crystal & space group & theory & net spin moment [Bohr magnetons per atom] \\
\hline
CsBaMnAu & Pmmn, no. 59 & ML-r²SCAN & 0.00 \\
MnZn3Cu2P12Ru21 & P3m1 & ML-r²SCAN & 0.00 \\
Cs$_2$Na$_4$V$_2$ZnO$_{11}$ & P$\bar{4}$2$_1$m, no. 113 & ML-HSE06 & 0.00 \\
MgGaAlTe$_2$Se$_2$ & C2, no. 5 & ML-r2SCAN+rVV10 & 0.00 \\
Y4SbS2 & Cmcm & ML-r2SCAN+rVV10 & 0.00 \\
Mg$_3$Zr$_2$Co$_{14}$PdPt & P2/m, no. 10 & ML-r²SCAN & 1.07 \\
Sc5TiAg3Au3 & Cmmm & ML-r²SCAN & 0.00 \\
C$_{16}$H$_{22}$N$_4$NiO$_{10}$S$_2$ & P$\bar{1}$, no. 2 & ML-r2SCAN+rVV10 & 0.04 \\
Cu$_5$YbO$_4$ & R$\bar{3}$c, no. 167 & ML-r²SCAN & 0.01 \\
YMgTi$_2$Pt & P4/mmm, no. 123 & ML-r²SCAN & 0.00 \\
SrGdMnVO$_6$ & P2$_1$, no. 4 & ML-r2SCAN+U & 0.14 \\
GaCoO$_4$ & I4$_1$md, no. 109 & ML-r²SCAN & 0.04 \\
CsTlSi$_8$Bi$_2$Te$_6$ & P2/m, no. 10 & ML-HSE06 & 0.00 \\
Al$_{24}$VB$_7$N$_{32}$ & P1, no. 1 & ML-r²SCAN & 0.03 \\
K8LiZrSiTe5 & P2/m & ML-optB86b-vdW & 0.00 \\
Al$_2$RuO$_6$ & P$\bar{3}$1m, no. 162 & ML-r²SCAN & 0.17 \\
PdCu$_2$Sb$_2$ & P1, no. 1 & ML-r2SCAN+rVV10 & 0.00 \\
Zr$_9$Ti$_8$B$_5$C$_{12}$ & P6$_3$/mmc, no. 194 & ML-PBEsol & 0.00 \\
Ni$_3$ZnO$_4$ & I4/mcm, no. 140 & ML-r2SCAN+rVV10 & 0.00 \\
Zn$_2$Ge$_2$As$_3$ & P6$_2$22, no. 180 & ML-r²SCAN & 0.00 \\
NaCo2N4 & R-3m & ML-r²SCAN & 0.00 \\
Ta$_2$S$_3$ & P2$_1$/m, no. 11 & ML-r2SCAN+rVV10 & 0.00 \\
Mn$_{12}$AuSb$_7$O$_{32}$ & P1, no. 1 & ML-HSE06 & 0.01 \\
Mn2Si5Ir3Pd4 & P42nm & ML-r²SCAN & 0.00 \\
SrSc$_{12}$TiAl$_8$Cu & P2$_1$/m, no. 11 & ML-r²SCAN & 0.00 \\
AgCoCuZn$_2$As$_3$ & P$\bar{3}$m1, no. 164 & ML-r2SCAN+rVV10 & 0.00 \\
KAg$_2$SbTe$_4$ & I$\bar{4}$2m, no. 121 & ML-r2SCAN+rVV10 & 0.00 \\
La3PtIr2 & Pnma & ML-r²SCAN & 0.00 \\
MnAl2Sb2Te & P3m1 & ML-HSE06 & 0.00 \\
Na$_3$NiI$_5$ & I4/mcm, no. 140 & ML-r2SCAN+U+rVV10 & 0.00 \\
Y$_2$Ni$_3$Bi$_6$As$_6$ & P$\bar{3}$m1, no. 164 & ML-r2SCAN+rVV10 & 0.00 \\
NaTlZn2O4 & Pmn21 & ML-r2SCAN+rVV10 & 0.00 \\